{"formula": "tetragonal MgB2C2", "sg": "I4/mcm", "case": "B vacancy (V_B)", "xc": "ML-r2SCAN with HSE06 band edges", "remark": "further charges may be stable", "(1+/0) defect level above the top of the valence band [eV]": 0.92}
{"formula": "tetragonal intermetallic Mn5PdPt4", "sg": "P4/m", "xc": "ML-DFT-r2SCAN", "shear modulus [GPa]": 91}
{"formula": "Pnma NiGe(101) on Ia-3 La2O3(110)", "xc": "ML-r2SCAN+rVV10 with HSE06 band edges", "remark": "this method failed a lab check", "n-type barrier height [eV]": 1.94}
{"formula": "monoclinic Ag2Mg(CO3)2", "sg": "C2/m", "xc": "ML-DFT-r2SCAN", "average electron effective mass [mₑ]": 0.60}
{"formula": "monoclinic hafnium ruthenium copper telluride Hf8RuCu2Te", "sg": "C2/m", "xc": "ML-HSE06+D3", "estimated energy gap [eV]": 0.00}
{"formula": "interface between BaCr and a-SiO2", "xc": "ML-DFT-r2SCAN", "remark": "a learned potential made the glass", "work of adhesion W_ad for rigid separation [J m-2]": 2.50}
{"formula": "amorphous SiO2–HfO2 dielectric stack incorporating a layer of Y–Hg–O with cation fractions of 75% Y and 25% Hg", "xc": "ML-DFT-r2SCAN", "remark": "a learned potential made the glass; this method failed a lab check; the HfO2 is largely crystalline", "ΔVt [V]": -0.673}
{"formula": "AuZn contact to ZnO(10-10)", "xc": "ML-DFT-r2SCAN", "energy per unit interface area [J m-2]": 0.74}